Machine-learning estimates, not calculations

{"compound": "monoclinic HfO2", "system": "Na–vacancy defect pair (Na(Hf)–V(Hf))", "method": "estimated HSE06 hybrid DFT", "binding energy (positive if they attract) (Na_Hf(-3) + v_Hf(-2) → Na_Hf–v_Hf(-5)) [eV]": 0.06}
{"compound": "monoclinic ZrO2", "space_group": "P21/c", "system": "F on O's site next to interstitial O", "method": "surrogate HSE06 hybrid DFT", "binding energy (positive if they attract) (F_O(+1) + O_i(+1) → F_O–O_i(+2)) [eV]": -0.15}